A fitted model's guesses for real and hypothetical materials (not simulated directly):

1. TaRh3 on c-BN(110): ML-r2SCAN with HSE06 band edges (remark: this method failed a lab check) n-type Schottky barrier 3.02 eV
2. Al0.625Ga0.375As0.4375P0.5625/Ge0.9375Sn0.0625 on ZnSe(110): ML-HSE06 with spin–orbit coupling (remark: this method failed a lab check) conduction band discontinuity ΔEc (positive if higher in Ge₀.₉₃₇₅Sn₀.₀₆₂₅) -0.17 eV
3. Al-Ti-Ge-O glass (cation ratio Al:Ti:Ge = 67:21:12): ML-hybrid DFT (HSE06) (remark: a learned potential made the glass) predicted Eg (with band tails) 4.51 eV
4. ordered Mg₀.₈Zn₀.₂O [No. 87], O_Mg center: ML-r2SCAN with HSE06 band edges (remark: further charges may be stable) (0/-) thermodynamic transition level above the valence band edge 2.48 eV
5. zinc metatitanate [No. 161], N_O center: ML-r2SCAN with HSE06 band edges (remark: further charges may be stable) (0/-) thermodynamic transition level above the valence band edge 1.64 eV
6. Mg₂BO₃F [No. 62], N_O center: ML-hybrid DFT (HSE06) (remark: further charges may be stable) (0/-) thermodynamic transition level above the valence band edge 2.86 eV
7. BaIn6Si6W3Au4 [P-6m2]: ML-DFT (r2SCAN) rigidity modulus 43.5 GPa
8. Mg2(CH2O2N)(BO3) [C2]: ML-r2SCAN+rVV10 ΔHf -1.92 eV per atom
9. Ag(001) on B2O3(01−11) (trigonal boria structure): ML-r2SCAN+rVV10 with HSE06 band edges n-type Schottky barrier 2.72 eV
10. non-crystalline iron-cobalt-boron (83 at.% Fe, 3 at.% Co and 14 at.% B): ML-DFT (r2SCAN) (remark: a learned potential made the glass) gravimetric density 7.48 g cm⁻³
11. Be₃Zn₂O₈ [No. 186], evaluated at temperature T = 300 K: ML-r2SCAN+U kL (no isotope scattering) 9.7 W/(m K)
12. SiGe₂Se₆ [No. 24]: ML-DFT (r2SCAN) electron band mass 0.69 mₑ